Surrogate-model predictions

Re(0001) on KMgF3(110) (cubic perovskite structure) by ML-predicted r²SCAN+rVV10 (remark: this method failed a lab check: a work of adhesion's change between two substrates) => interface separation energy 0.58 J/m^2